Approximate values from a learned model for known or invented materials.

zinc-blende aluminium nitride(110) by an ML model of the study of adsorption in HSE06 (starting from r2SCAN's structures) => E_ad of H using HSE06 0.31 eV